compound	symmetry	system	functional	E_sol relative to the pure solute element [eV]
face-centered cubic gold	-	Ga as a dilute alloying solute	ML-r2SCAN meta-GGA	-0.2
nickel (Ni)	P6/mmm	S as a dilute alloying solute	ML-r2SCAN meta-GGA	0.3
Ir	Fm-3m	dilute Y solute	ML-r2SCAN meta-GGA	-0.7
La	Im-3m	dilute P solute	ML-r2SCAN meta-GGA	-2.3
β-calcium metal	-	Sn as a dilute alloying solute	ML-r2SCAN meta-GGA	-1.4
Hf	P6/mmm	dilute Bi solute	ML-r2SCAN meta-GGA	-0.1
aluminium (Al)	P63/mmc	Sn as a dilute alloying solute	ML-r2SCAN meta-GGA	1.1
zirconium (Zr)	P63/mmc	Zn as a dilute alloying solute	ML-r2SCAN meta-GGA	-0.1